Estimates for ideal, clean interfaces

Within surrogate r²SCAN+rVV10, a Ti2AlN(0001)/ZrW2(111) stack is found to have a work of separation W_sep of 5.33 J/m2.
Within surrogate r²SCAN+rVV10, a Mo3Ga(110)/Co2FeAl(110) stack is found to have a work of separation W_sep of 4.62 J/m2.
a Hf2N2S(01-11)/MgI2(0001) stack was studied in surrogate r²SCAN+rVV10, where its work of separation W_sep equals 0.23 J/m2.
a VIr3(100)/SrPd5(10-10) stack was studied in surrogate r²SCAN+rVV10, where its work of separation W_sep equals 4.72 J/m2.
Within surrogate r²SCAN+rVV10, a WN(0001)/VN(100) stack is found to have a work of separation W_sep of 3.57 J/m2.
Within surrogate r²SCAN+rVV10, a CaAl4O7(110)/RbAlF4(100) stack is found to have a work of separation W_sep of 1.37 J/m2.
a Ti4O5(001)/AgAlTe2(101) stack was studied in surrogate r²SCAN+rVV10 (remark: this method failed a lab check: work of separation), where its work of separation W_sep equals 0.87 J/m2.
a Ti2N(210)/ZrRu(110) stack was studied in surrogate r²SCAN+rVV10, where its work of separation W_sep equals 3.71 J/m2.